Rough figures, taken from calculations and perturbed at random.

Method: approximate DFT-r2SCAN; property: upper bound on the migration barrier (within the (1 0 0) plane); structure: v_Hf-mediated Nb_Hf diffusion in monoclinic hafnium dioxide (charge state -3); value: 3.8 eV.
The approximate DFT-r2SCAN value of the upper bound on the migration barrier (in all three dimensions) for v_Ga-mediated Ge_Ga diffusion in β-gallia (charge state -2) is about 3.36 eV.
Next is germanium interstitial migration in wurtzite beryllia (charge state 0), where approximate DFT-r2SCAN puts the upper bound on the migration barrier (in all three dimensions) at about 0.99 eV.
Q: What is the approximate DFT-r2SCAN upper bound on the migration barrier (within the (2 0 -1) plane) for Au migration by the interstitial mechanism in Al2O3 (C2/m, θ-phase, charge +1)? A: 2.5 eV.
For F migration by the interstitial mechanism in ZnO (P63mc, wurtzite, charge -1), approximate DFT-r2SCAN gives the upper bound on the migration barrier (in all three dimensions) as 1.04 eV.
Density functional theory with approximate DFT-r2SCAN puts the upper bound on the migration barrier (in all three dimensions) for Zn migration by the interstitial mechanism in Al2O3 (C2/m, θ-phase, charge 0) at about 2.8 eV.
The entry for lithium interstitial migration in corundum aluminium oxide (charge state +1) records the approximate DFT-r2SCAN upper bound on the migration barrier (in all three dimensions) as about 2.9 eV.
For a system consisting of germanium interstitial migration in 4H-carborundum (charge state +2), the approximate DFT-r2SCAN upper bound on the migration barrier (in all three dimensions) is about 2.45 eV.
Based on approximate DFT-r2SCAN, the upper bound on the migration barrier (in all three dimensions) for phosphorus interstitial migration in ordered crystalline indium gallium zinc oxide (charge state +5) (remark: In r2SCAN a form with the displaced host atom further from the guest, or the host further rearranged, lies up to 0.3 eV below the lowest compact form) is estimated at about 5.19 eV.
For Sr migration by the vacancy mechanism in ZrO2 (P21/c, monoclinic, on Zr's site, paired with a vacancy of Zr, charge -6) (remark: The guest and the vacancy have formal charges of one sign, so they may repel, and be kept together only by the definition), approximate DFT-r2SCAN gives the upper bound on the migration barrier (within the (1 0 0) plane) as about 3.5 eV.
The approximate DFT-r2SCAN value of the upper bound on the migration barrier (in all three dimensions) for iron interstitial migration in α-quartz germanium oxide (charge state +2, unpaired electrons: 4) is 1.5 eV.
Q: What is the approximate DFT-r2SCAN upper bound on the migration barrier (in all three dimensions) for bromine interstitial migration in wurtzite aluminium nitride (charge state -1) (remark: r2SCAN's barrier changed by +0.30 eV from the smaller supercell to the larger, so it may not be converged in the cell's size)? A: 2.0 eV.
Applied to gallium interstitial migration in diamond-cubic carbon (charge state +1), approximate DFT-r2SCAN gives the upper bound on the migration barrier (in all three dimensions) as 3.7 eV.
We consider zinc interstitial migration in β-gallia (charge state +2), for which the approximate DFT-r2SCAN upper bound on the migration barrier (within the (2 0 -1) plane) is about 1.1 eV.
The upper bound on the migration barrier (in all three dimensions) for gold interstitial migration in polar orthorhombic hafnium dioxide (charge state +3), according to approximate DFT-r2SCAN, is 3.4 eV.
For a system consisting of tantalum interstitial migration in bulk 2H-molybdenum(IV) sulfide (charge state 0, unpaired electrons: 5) (remark: In r2SCAN a form with the displaced host atom further from the guest, or the host further rearranged, lies up to 0.6 eV below the lowest compact form; If the spin changes on the way, to 1 unpaired electrons, the barrier in r2SCAN could be as low as 1.76 eV; If the spin changes on the way, to 3 unpaired electrons, the barrier in r2SCAN could be as low as 1.78 eV), the approximate DFT-r2SCAN upper bound on the migration barrier (in all three dimensions) is 3.2 eV.
Entry for H migration by the interstitial mechanism in WS2 (P63/mmc, bulk 2H, charge -1) (remark: r2SCAN's barrier changed by -0.10 eV from the smaller supercell to the larger, so it may not be converged in the cell's size): approximate DFT-r2SCAN upper bound on the migration barrier (in all three dimensions) = 1.19 eV.
With the approximate DFT-r2SCAN functional, the upper bound on the migration barrier (in all three dimensions) for Fe migration by the interstitial mechanism in YF3 (Pnma, orthorhombic, charge +3, unpaired electrons: 5) works out to 1.71 eV.
